Values estimated by a neural network for materials that may not exist (not first-principles results)

- Ag2BeGeTe4 (I-4), silver-on-germanium antisite (Ag_Ge), at the defect's most favorable μ limit: ML-r²SCAN+rVV10 with HSE06 band edges (remark: further charges may be stable) E_form (EF at midgap) 1.37 eV
- ZnTiO3 (R3m), interstitial F: an ML model of the study of a defect (r²SCAN, against HSE06's band edges, with one trapped carrier's self-interaction removed) (remark: further charges may be stable) ΔHf of the defect at EF = E_VBM + Eg/2 in its most favorable growth limit 2.36 eV
- CaZrO3 (calcium zirconium oxide) (Pnma), hydrogen interstitial defect (H_i): an ML model of the study of a defect (r²SCAN, against HSE06's band edges, with one trapped carrier's self-interaction removed) (remark: further charges may be stable) ΔHf of the defect at EF = E_VBM + Eg/2 in its most favorable growth limit 0.74 eV
- Sc2Se2S (R-3m), scandium self-interstitial (Sc_i), at the defect's most favorable μ limit: ML-r²SCAN+rVV10 with HSE06 band edges (remark: further charges may be stable) E_form (EF at midgap) -1.01 eV
- GaAlTe3 (Cc), Te on Al's site, in the growth that favours it most: ML-r²SCAN+rVV10 with HSE06 band edges (remark: further charges may be stable) E_form (EF at midgap) 1.18 eV
- C16H14NPS2 (Pc), lithium interstitial defect (Li_i), at the defect's most favorable μ limit: ML-r²SCAN with HSE06 band edges (remark: further charges may be stable) E_form (EF at midgap) 1.17 eV
- SiO2 (Ibam), aluminum dopant on a silicon site (Al_Si): an ML model of the study of a defect (r²SCAN, against HSE06's band edges) (remark: further charges may be stable) ΔHf of the defect at EF = E_VBM + Eg/2 in its most favorable growth limit 0.44 eV
- Sr2TiO3F2 (P4/nmm), lanthanum dopant on a strontium site (La_Sr), at the defect's most favorable μ limit: ML-r²SCAN with HSE06 band edges (remark: further charges may be stable) E_form (EF at midgap) -1.09 eV
- Ag2SiSe3 (P21/c), Al on Si's site, in the growth that favours it most: ML-r²SCAN with HSE06 band edges (remark: further charges may be stable) E_form (EF at midgap) 0.09 eV
- Zn4O(AsO4)2 (P2_1/c), molybdenum dopant on an arsenic site (Mo_As), at the defect's most favorable μ limit: ML-r²SCAN with HSE06 band edges (remark: further charges may be stable) E_form (EF at midgap) -0.23 eV
- La2Se3 (lanthanum selenide) (Fddd), calcium dopant on a lanthanum site (Ca_La), at the defect's most favorable μ limit: ML-r²SCAN with HSE06 band edges (remark: further charges may be stable) E_form (EF at midgap) 0.51 eV
- ordered Mg0.75Zn0.25O (Pm-3m), nitrogen dopant on an oxygen site (N_O), at the defect's most favorable μ limit: ML-r²SCAN with HSE06 band edges (remark: further charges may be stable) E_form (EF at midgap) 2.52 eV
- InP (indium phosphide) (F-43m), germanium dopant on a phosphorus site (Ge_P), at the defect's most favorable μ limit: ML-r²SCAN+rVV10 with HSE06 band edges (remark: further charges may be stable) E_form (EF at midgap) 0.76 eV
- TeO2 (C2/c), magnesium interstitial defect (Mg_i), at the defect's most favorable μ limit: ML-r²SCAN+rVV10 with HSE06 band edges (remark: further charges may be stable) E_form (EF at midgap) 2.85 eV
- MgSe (magnesium selenide) (P3_221), selenium-on-magnesium antisite (Se_Mg), at the defect's most favorable μ limit: ML-r²SCAN+rVV10 with HSE06 band edges (remark: further charges may be stable) E_form (EF at midgap) 1.50 eV
- Si5O(PO4)6 (R-3), carbon dopant on an oxygen site (C_O), at the defect's most favorable μ limit: ML-r²SCAN with HSE06 band edges (remark: further charges may be stable) E_form (EF at midgap) 4.77 eV
- Bi12HfO20 (bismuth hafnium oxide) (I23), bromine dopant on an oxygen site (Br_O), at the defect's most favorable μ limit: ML-r²SCAN with HSE06 band edges (remark: further charges may be stable) E_form (EF at midgap) 1.27 eV
- Cu2HgSiSe2S2 (Fmm2), nitrogen dopant on a sulfur site (N_S), at the defect's most favorable μ limit: ML-r²SCAN with HSE06 band edges (remark: further charges may be stable) E_form (EF at midgap) 2.89 eV
- La2CuSbS5 (Ima2), lanthanum-on-copper antisite (La_Cu), at the defect's most favorable μ limit: ML-r²SCAN with HSE06 band edges (remark: further charges may be stable) E_form (EF at midgap) 2.56 eV
- YPdSb (yttrium palladium antimonide) (F-43m), oxygen dopant on an antimony site (O_Sb), at the defect's most favorable μ limit: ML-r²SCAN with HSE06 band edges (remark: further charges may be stable) E_form (EF at midgap) 4.14 eV
- In4Sn3O12 (indium tin oxide) (P-1), hydrogen interstitial defect (H_i): an ML model of the study of a defect (r²SCAN, against HSE06's band edges) (remark: further charges may be stable) ΔHf of the defect at EF = E_VBM + Eg/2 in its most favorable growth limit -0.87 eV
- ZrS2 (R-3m), F on S's site, in the growth that favours it most: ML-r²SCAN+rVV10 with HSE06 band edges (remark: further charges may be stable) E_form (EF at midgap) 0.19 eV
- ordered Al0.75Ga0.25P (P-43m), phosphorus vacancy (V_P), at the defect's most favorable μ limit: ML-r²SCAN with HSE06 band edges (remark: further charges may be stable) E_form (EF at midgap) 3.10 eV
- CsSmTe2 (cesium samarium telluride) (P6_3/mmc), tellurium-on-samarium antisite (Te_Sm), at the defect's most favorable μ limit: ML-r²SCAN with HSE06 band edges (remark: further charges may be stable) E_form (EF at midgap) 1.73 eV